Estimates for ideal, clean interfaces

| compound | method | remark | interfacial work of separation [J m-2] |
|---|---|---|---|
| F-43m ZnS(110) on Cmcm CaPtO3(110) | ML-r²SCAN+rVV10 | - | 1.75 |
| TiGe2(111) [Fddd] on a CaCrO4(101) [I4_1/amd] substrate | ML-r²SCAN+rVV10 | this method failed a lab check: work of separation | 0.55 |
| NdGa2(10-12) [P6/mmm] on a Ti2C(110) [Fd-3m] substrate | ML-r²SCAN+rVV10 | - | 3.55 |
| Ta2Si(112) [I4/mcm] on a BaNbO3(111) [Pm-3m] substrate | ML-r²SCAN+rVV10 | - | 3.11 |
| Ga2AsP(001) [P-4m2] [zincblende (100)] on a SrHfO3(101) [Pnma] substrate | ML-r²SCAN+rVV10 | - | 1.53 |
| W(111) [Pm-3n] on a Nb4N5(100) [I4/m] substrate | ML-r²SCAN+rVV10 | - | 4.39 |
| Ir(111) on CaZrO3(001) (orthorhombic perovskite structure) | ML-r²SCAN+rVV10 | this method failed a lab check: a work of adhesion's change between two substrates | 1.55 |
| MoP2(010) [Cmc2_1] on a Bi(01-12) [R-3m] substrate | ML-r²SCAN+rVV10 | - | 0.71 |
| Pm-3m LaMg(111) on P63/mmc Nd(0001) | ML-r²SCAN+rVV10 | - | 1.65 |
| R-3m RbLaS2(10-14) on I-42d ZnSnSb2(110) | ML-r²SCAN+rVV10 | - | 0.46 |
| Pm-3m TbMg(110) on Fd-3m YRh2(110) | ML-r²SCAN+rVV10 | - | 3.29 |
| PdCoO2(0001) [R-3m] on a ZrGeO4(001) [I4_1/a] substrate | ML-r²SCAN+rVV10 | this method failed a lab check: work of separation | 2.15 |
| YH2(111) [Fm-3m] on a Ni2In3(0001) [P-3m1] substrate | ML-r²SCAN+rVV10 | - | 1.54 |
| Cmcm ScGe2(010) on Im-3m Li(100) | ML-r²SCAN+rVV10 | - | 2.34 |
| In(001) [I4/mmm] on a SnSe(010) [Cmcm] substrate | ML-r²SCAN+rVV10 | this method failed a lab check: work of separation | 0.56 |
| Pb(111) in contact with rock salt-type NaF(110) | ML-r²SCAN+rVV10 | this method failed a lab check: a work of adhesion's change between two substrates | 0.33 |
| TlAgTe(101) [Pnma] on a HfO2(011) [Pbca] substrate | ML-r²SCAN+rVV10 | - | 0.91 |
| Sr3SnO(100) [Pm-3m] on a BaSnF6(10-10) [R-3] substrate | ML-r²SCAN+rVV10 | this method failed a lab check: work of separation | 2.12 |
| Re(0001) in contact with BaO-terminated cubic perovskite-type BaZrO3(001) | ML-r²SCAN+rVV10 | this method failed a lab check: a work of adhesion's change between two substrates | 0.82 |
| Cr5B3(101) [I4/mcm] on a NbRh3(110) [Pm-3m] substrate | ML-r²SCAN+rVV10 | - | 5.23 |
| Hf5Te4(110) [I4/m] on a TlBr(110) [Pm-3m] substrate | ML-r²SCAN+rVV10 | this method failed a lab check: work of separation | 0.59 |
| I4/m Nb5Se4(100) on Fm-3m NaCl(110) | ML-r²SCAN+rVV10 | this method failed a lab check: work of separation | 0.24 |
| HfMo2(111) [Fd-3m] on a NbSi2(0001) [P6_222] substrate | ML-r²SCAN+rVV10 | - | 5.08 |
| NbAs2(001) [C2/m] on a TbMg(111) [Pm-3m] substrate | ML-r²SCAN+rVV10 | - | 3.33 |
| ZrSi2(001) [Cmcm] on a Gd2O3(110) [Ia-3] substrate | ML-r²SCAN+rVV10 | this method failed a lab check: work of separation | 1.55 |
| Pm-3m PrHg(111) on Fd-3m ScNi2(111) | ML-r²SCAN+rVV10 | - | 2.71 |
| NdPt2(110) [Fd-3m] on a Ta3B2(110) [P4/mbm] substrate | ML-r²SCAN+rVV10 | - | 4.2 |
| Ca3SiO(110) [Pnma] on a Xe(111) [Fm-3m] substrate | ML-r²SCAN+rVV10 | - | 0.16 |
| Al(111) [Fm-3m] on a LaTaO4(001) [P2_1/c] substrate | ML-r²SCAN+rVV10 | this method failed a lab check: work of separation | 0.76 |
| Ca(001) in contact with zircon-type HfSiO4(100) | ML-r²SCAN+rVV10 | this method failed a lab check: a work of adhesion's change between two substrates | 1.26 |
| CaAgAs(10-10) [P-62m] on a SrCl2(111) [Fm-3m] substrate | ML-r²SCAN+rVV10 | - | 0.57 |
| Pt2B(0001) [P6_3/mmc] on a Nb3Au(100) [Pm-3n] substrate | ML-r²SCAN+rVV10 | - | 4.12 |